Ti5Mg3 in P63/mcm by ML-DFT (r2SCAN) -> figure of merit ρλ along the optimal transport axis 20 ×10⁻¹⁶ Ω m²